{"compound": "trigonal Ac2YTc3Cl3O9", "space_group": "P3", "method": "ML-HSE06", "predicted energy gap [eV]": 2.9}
{"compound": "monoclinic In3Cu4Ga2", "space_group": "C2/m", "method": "ML-r2SCAN", "plasma frequency [eV]": 6.6}
{"compound": "I41md TaAs(001) on top of P63/mmc MoTe2(0001)", "method": "ML-r²SCAN+rVV10 with HSE06 band edges", "remark": "this method failed a lab check", "n-type Schottky barrier [eV]": 0.4}
{"compound": "interface of PbTiO3 with KTa0.5Nb0.5O3 on a (001) K0.5Ag0.5NbO3 substrate", "method": "an ML model of a dielectric-dependent hybrid+SOC", "remark": "this method failed a lab check", "conduction band offset (KTa0.5Nb0.5O3 relative to PbTiO3) [eV]": -0.2}
{"compound": "Ba3Sr3TaAl3Si2O17", "space_group": "P321", "system": "(10-10) surface", "method": "ML-r2SCAN", "ionisation energy [eV]": 4.9}
{"compound": "tetragonal ScNb3SiS4", "space_group": "I4/mcm", "system": "(110) surface", "method": "ML-r2SCAN", "E_surf [J/m^2]": 0.1}
{"compound": "C2H12B2N2", "space_group": "P21/c", "system": "at 300 K", "method": "ML-r²SCAN+rVV10", "κL (isotopically pure) [W/m-K]": 2.2}
{"compound": "WN in contact with Ga2AsP(110)", "method": "ML-r²SCAN with HSE06 band edges", "remark": "this method failed a lab check", "n-type Schottky barrier [eV]": 0.9}
{"compound": "interface of Al0.1875Ga0.8125As with In0.125Ga0.875As0.4375P0.5625 on a (001) GaAs substrate", "method": "ML-HSE06+SOC", "remark": "this method failed a lab check", "valence band offset (Al0.1875Ga0.8125As relative to In0.125Ga0.875As0.4375P0.5625) [eV]": 0.1}
{"compound": "Sc3FeRu4", "space_group": "P4/mmm", "method": "ML-r2SCAN", "plasma frequency [eV]": 4.9}
{"compound": "tetragonal ScSnMoO6", "space_group": "P42nm", "method": "ML-r²SCAN+U", "remark": "without LO-TO splitting", "highest optical phonon frequency at Γ [cm-1]": 800}
{"compound": "cubic Co2SnC", "space_group": "Fm-3m", "system": "(110) surface", "method": "ML-r2SCAN", "work function φ [eV]": 4.6}
{"compound": "hexagonal Ti4InZrCo2", "space_group": "P-6m2", "method": "ML-r2SCAN", "plasma frequency [eV]": 2.3}
{"compound": "ZnGe2F6", "space_group": "Pmn21", "method": "ML-r²SCAN+rVV10", "electron effective mass [mₑ]": 1.2}
{"compound": "Cl in Ta at 600 K", "method": "ML-r2SCAN", "ΔG_seg at grain boundaries [eV]": -1.9}
{"compound": "rhombohedral PbMgF6", "space_group": "R-3", "method": "ML-HSE06", "ε∞": 2.2}